Machine-learning estimates for known or invented materials.

With ML-r2SCAN+rVV10 with HSE06 band edges, we obtain for I4/mmm Ba$_3$In$_2$O$_6$(001) on top of Cmce P(010) a valence band offset ΔE$_v$ (positive if lower in P) of -1.14 eV.
Calculations on P$\bar{4}$m2 InGaAs$_2$(100) [zincblende (110)] on top of R$\bar{3}$m NaInSe$_2$(01$\bar{1}$2) with ML-r2SCAN+rVV10 with HSE06 band edges yield a valence band offset ΔE$_v$ (positive if lower in NaInSe$_2$) of 1.41 eV.
Calculations on Fm$\bar{3}$m BaF$_2$(110) on top of Fm$\bar{3}$m MgS(100) with ML-r2SCAN+rVV10 with HSE06 band edges yield a valence band offset ΔE$_v$ (positive if lower in MgS) of -4.74 eV.
Calculations on I$\bar{4}$2d CuGaS$_2$(110) on top of I4/mmm Ca$_4$Bi$_2$O(001) with ML-r2SCAN+rVV10 with HSE06 band edges yield a valence band offset ΔE$_v$ (positive if lower in Ca$_4$Bi$_2$O) of -1.49 eV.
With ML-r2SCAN+rVV10 with HSE06 band edges, we obtain for Pm$\bar{3}$m BaZrO$_3$(100) on top of Pbca PdS$_2$(001) a valence band offset ΔE$_v$ (positive if lower in PdS$_2$) of -0.98 eV.
Calculations on Fm$\bar{3}$m PbF$_2$(111) on top of F$\bar{4}$3m SiC(111)B with ML-r2SCAN+rVV10 with HSE06 band edges yield a valence band offset ΔE$_v$ (positive if lower in SiC) of -2.43 eV.
Calculations on P4$_2$/mnm MgF$_2$(100) on top of Pbca ZnAs(001) with ML-r2SCAN+rVV10 with HSE06 band edges yield a valence band offset ΔE$_v$ (positive if lower in ZnAs) of -6.53 eV.
With ML-r2SCAN+rVV10 with HSE06 band edges, we obtain for C2/c BeP$_2$(11$\bar{1}$) on top of I4$_1$/a SrAu$_2$O$_4$(100) a valence band offset ΔE$_v$ (positive if lower in SrAu$_2$O$_4$) of 1.42 eV.
With ML-r2SCAN+rVV10 with HSE06 band edges, we obtain for R$\bar{3}$m GeSb$_2$Te$_4$(0001) on top of P$\bar{3}$m1 CaMg$_2$As$_2$(0001) a valence band offset ΔE$_v$ (positive if lower in CaMg$_2$As$_2$) of -0.35 eV.
With ML-r2SCAN+rVV10 with HSE06 band edges, we obtain for P$\bar{4}$m2 Ga$_2$AsP(100) [zincblende (110)] on top of F$\bar{4}$3m AlSb(110), lattice match 2 a valence band offset ΔE$_v$ (positive if lower in AlSb) of -0.08 eV.
With ML-r2SCAN+rVV10 with HSE06 band edges, we obtain for C2/c SrGeO$_3$(10$\bar{1}$) on top of F$\bar{4}$3m BP(100) a valence band offset ΔE$_v$ (positive if lower in BP) of -3.45 eV.
Calculations on F$\bar{4}$3m InAs(110) on top of Fm$\bar{3}$m MgS(100) with ML-r2SCAN+rVV10 with HSE06 band edges yield a valence band offset ΔE$_v$ (positive if lower in MgS) of 1.11 eV.
With ML-r2SCAN+rVV10 with HSE06 band edges, we obtain for Fm$\bar{3}$m Cs$_2$SnCl$_6$(100) on top of F$\bar{4}$3m InP(110) a valence band offset ΔE$_v$ (positive if lower in InP) of -2.38 eV.
Calculations on P4mm BaTiO$_3$(100) on top of F$\bar{4}$3m TiNiSn(100), lattice match 2 with ML-r2SCAN+rVV10 with HSE06 band edges yield a valence band offset ΔE$_v$ (positive if lower in TiNiSn) of -2.68 eV.
With ML-r2SCAN+rVV10 with HSE06 band edges, we obtain for Pm$\bar{3}$m SrZrO$_3$(100) on top of Imma Zn$_2$SnO$_4$(011) [spinel (111)], lattice match 2 a valence band offset ΔE$_v$ (positive if lower in Zn$_2$SnO$_4$) of 0.30 eV.
With ML-r2SCAN+rVV10 with HSE06 band edges, we obtain for Fm$\bar{3}$m CeO$_2$(110) on top of I4$_1$/amd TiO$_2$(101) a valence band offset ΔE$_v$ (positive if lower in TiO$_2$) of 0.25 eV.
With ML-r2SCAN+rVV10 with HSE06 band edges, we obtain for Fm$\bar{3}$m LiF(100) on top of F$\bar{4}$3m SiC(110) a valence band offset ΔE$_v$ (positive if lower in SiC) of -5.36 eV.
With ML-r2SCAN+rVV10 with HSE06 band edges, we obtain for F$\bar{4}$3m BN(110) on top of I4/mmm Sr$_2$TiO$_4$(001) a valence band offset ΔE$_v$ (positive if lower in Sr$_2$TiO$_4$) of 0.11 eV.
Calculations on Pna2$_1$ BiInO$_3$(010) on top of P$\bar{3}$m1 SrMg$_2$N$_2$(10$\bar{1}$1) with ML-r2SCAN+rVV10 with HSE06 band edges yield a valence band offset ΔE$_v$ (positive if lower in SrMg$_2$N$_2$) of -1.51 eV.
Calculations on Fm$\bar{3}$m Na$_2$O(110) on top of P2/c Lu$_2$WO$_6$(001) with ML-r2SCAN+rVV10 with HSE06 band edges yield a valence band offset ΔE$_v$ (positive if lower in Lu$_2$WO$_6$) of 0.89 eV.
With ML-r2SCAN+rVV10 with HSE06 band edges, we obtain for Fm$\bar{3}$m NaBr(110) on top of Pnma YFeO$_3$(100) a valence band offset ΔE$_v$ (positive if lower in YFeO$_3$) of -0.54 eV.
Calculations on P$\bar{3}$m1 CaI$_2$(0001) on top of F$\bar{4}$3m GaAs(100), lattice match 4 with ML-r2SCAN+rVV10 with HSE06 band edges yield a valence band offset ΔE$_v$ (positive if lower in GaAs) of -2.52 eV.
Calculations on Fm-3m PrN(100) on C2/m Ga2O3(100) with ML-r2SCAN+rVV10 with HSE06 band edges (remark: 4f levels left out) yield a valence band offset ΔE$_v$ (positive if lower in Ga$_2$O$_3$) of 3.36 eV.
With ML-r2SCAN+rVV10 with HSE06 band edges, we obtain for P6$_3$/m Si$_3$N$_4$(11$\bar{2}$0) on top of I$\bar{4}$2d AgInTe$_2$(001) a valence band offset ΔE$_v$ (positive if lower in AgInTe$_2$) of -2.24 eV.